amorphous B72Ca28 oxynitride with 52% N
functional: ML-r2SCAN+rVV10
remark: a learned potential made the glass
density: 2.4 g/cm^3

triclinic TaCu$_3$Se$_3$S in #2
functional: ML-DFT-HSE06
predicted band gap: 2.3 eV

Sc3Mn on amorphous ZrO2 with 2 O/nm² between them
functional: ML-DFT-r2SCAN
remark: a learned potential made the glass
rigid work of separation: 4.7 J/m²

orthorhombic Mn$_4$LaGe$_2$ in #59, Mn_Ge–Ge_Mn double antisite, charge: 0
functional: ML-DFT-r2SCAN
energy required to interchange two atoms on nearby lattice sites: 1.7 eV